# Learned estimates of DFT results for possibly hypothetical materials (not simulated directly)

Ga<sub>8</sub>TaNb<sub>7</sub>O<sub>32</sub> [Cm]; ML-r2SCAN+U; m<sub>h</sub> 5.8 m0
KAuF6 [R-3]; ML-r2SCAN+rVV10; m<sub>h</sub> 6.0 m0